# Predictions of a model fitted to DFT for real and hypothetical materials (not first-principles results)

ZrCoBN (space group P4/nmm, tetragonal); ML-r2SCAN; abs. cross section per particle volume (small sphere in water, 400–700 nm) 16 μm²/μm³